Estimates only: a machine-learned model predicted what each named method would give, and no value below is a calculation or measurement. Some random noise has been added.

Using surrogate HSE06, we find that the trap binding energy (last interstitial only, all species neutral, positive if trapped) for the defect in germanium made by adding Nb at an interstitial site to a dopant-vacancy complex of composition Si4V is about 3.1 eV.
Note that the surrogate HSE06 interstitial-to-cluster binding energy for silicon containing F at an interstitial site attached to a cluster of one Zn substituted next to a vacancy (remark: all defects neutral) is about 2.94 eV.
Note that the surrogate HSE06 pair binding energy for a single vanadium atom replacing Si and one Cd atom in place of a host Si atom on neighbouring sites in silicon (remark: all defects neutral) is 1.11 eV.
Turning to the Ti interstitial trapped by the vacancy-centred Mg2V cluster in silicon, the surrogate HSE06 capture energy (drop in energy on adding one neutral interstitial to the neutral cluster) amounts to about 1.7 eV.
Next is an interstitial Ni atom as a nearest neighbour of Zn at a site normally held by Si in SiGe, where surrogate HSE06 puts the binding energy (separated minus paired, all defects neutral) at about 1.64 eV.
